Estimates, from a fitted model

Quick answer: CdMoS4 has a room-temperature ML-estimated direct gap of 2.2 electron volts.